Gd1 Zn1 (space group Cmcm, #63), (010) facet; ML-RPBE; NH2 adsorption energy (RPBE): -0.96 eV
Ag13 Mg14 (space group Pm-3m, #221), (210) facet; ML-DFT (r2SCAN); ΔE_ads(CO) at the r²SCAN level: -0.64 eV
Tm13In14Rh10Au2 (space group Pmmn), (100) surface; ML-DFT (r2SCAN); ΔE_ads(NH3) at the r²SCAN level: -1.07 eV
Hf3 Si8 Ti6 Zr1 (space group P21/c, #14), (100) facet; ML-RPBE; RPBE ΔE_ads(*C): 1.84 eV
Gd3In2Ga15Co3Ni (space group Pmmm), (122) surface; ML-DFT (r2SCAN); meta-GGA (r2SCAN) adsorption energy for *C: 2.57 eV
Y2FeNi9 (space group Cmmm), (100) surface; ML-DFT (r2SCAN); meta-GGA (r2SCAN) adsorption energy for *H: -0.97 eV
Ti2CS2 (space group P-3m1), (01-14) surface; ML-RPBE; RPBE ΔE_ads(*H): -0.35 eV
Sb1 Zn1 Zr2 (space group Cmcm, #63), (150) facet; ML-DFT (r2SCAN); ΔE_ads(H2O) at the r²SCAN level: -0.93 eV
Ag1 Ga1 Se3 Zn1 (space group C2221, #20), (510) facet; ML-RPBE; N2 adsorption energy (RPBE): 2.27 eV
Ba1 Cd2 O3 (space group P-1, #2), (001) facet; ML-DFT (r2SCAN); meta-GGA (r2SCAN) adsorption energy for *O: 2.69 eV
Bi2 Gd2 O7 (space group Fd-3m, #227), (110) facet; ML-BEEF-vdW, on RPBE's structures; E_ads of CO (BEEF-vdW): -0.61 eV
Cr3 Ge1 Rh4 (space group I4/mmm, #139), (112) facet; ML-DFT (r2SCAN); meta-GGA (r2SCAN) adsorption energy for *F: -1.51 eV
TiNbSnSe (space group P-3m1), (0001) surface; an ML model of the study of adsorption in HSE06+D4 (starting from r2SCAN's structures); H adsorption energy (HSE06+D4): -0.21 eV
Bi2 Ce3 S2 (space group C2/m, #12), (021) facet; ML-DFT (r2SCAN); ΔE_ads(H2O) at the r²SCAN level: -0.86 eV
Mn6 Ni1 Te8 (space group P1, #1), (001) facet; an ML model of the study of adsorption in HSE06 (starting from r2SCAN's structures); HSE06 adsorption energy of CO: -0.60 eV
Mo3Co2Au3 (space group Immm), (105) surface; ML-RPBE; RPBE ΔE_ads(*S): -1.90 eV
O8 Ta2 Ti1 Zn1 (space group P2, #3), (001) facet; ML-DFT (r2SCAN); ΔE_ads(OH) at the r²SCAN level: 1.63 eV
Ga1 Sr4 (space group Cmce, #64), (010) facet; ML-DFT (r2SCAN); meta-GGA (r2SCAN) adsorption energy for *H: -0.72 eV
Al3 Hf3 W2 (space group P63/mcm, #193), (11-22) facet; ML-DFT (r2SCAN); meta-GGA (r2SCAN) adsorption energy for *O: -3.18 eV
Al1 Mo4 W1 (space group C2/m, #12), (010) facet; ML-RPBE; RPBE ΔE_ads(*O): -1.58 eV
Co2 Fe1 Ir1 (space group Fm-3m, #225), (110) facet; ML-DFT (r2SCAN); ΔE_ads(NH3) at the r²SCAN level: -0.93 eV
Nb1 Ni5 Pd15 (space group Cmcm, #63), (010) facet; an ML model of the study of adsorption in HSE06 (starting from r2SCAN's structures); HSE06 ΔE_ads(H): -0.54 eV
Ag4 Au3 Bi4 Pt1 (space group Imm2, #44), (130) facet; an ML model of the study of adsorption in HSE06+D4 (starting from r2SCAN's structures); E_ads of OH (HSE06+D4): 0.39 eV
Hf1 Mg3 (space group Pm-3m, #221), (210) facet; ML-BEEF-vdW, on RPBE's structures; BEEF-vdW sulfur adsorption energy E_ads: -3.00 eV
Ba2 Ir3 O8 (space group R-3m, #166), (10-17) facet; an ML model of the study of adsorption in HSE06 (starting from r2SCAN's structures); HSE06 adsorption energy of CO: -2.07 eV
pyroxene-type BiGaO3, (012) facet; an ML model of the study of adsorption in HSE06+D4 (starting from r2SCAN+rVV10's structures); S adsorption energy (HSE06+D4): 0.82 eV
Al1 Mn2 Pt4 Ti1 (space group P4/mmm, #123), (105) facet; ML-RPBE; RPBE ΔE_ads(*N): -0.39 eV
Hf2ZrSi (space group Cmcm), (021) surface; an ML model of the study of adsorption in HSE06 (starting from r2SCAN's structures); HSE06 ΔE_ads(O): -3.46 eV
Ag5 Al10 Ca2 Mg8 (space group Pbam, #55), (041) facet; an ML model of the study of adsorption in HSE06 (starting from r2SCAN's structures); HSE06 ΔE_ads(H): -0.45 eV
Cu5 Pt3 Th1 (space group Cmcm, #63), (130) facet; ML-DFT (r2SCAN); ΔE_ads(NH3) at the r²SCAN level: -1.10 eV
Cu2 La1 Zn1 (space group Fm-3m, #225), (311) facet; ML-RPBE; RPBE ΔE_ads(*Cl): -2.37 eV
CdCo2O4 spinel, (100) facet; an ML model of the study of adsorption in HSE06+D4 (starting from r2SCAN's structures); H adsorption energy (HSE06+D4): -1.47 eV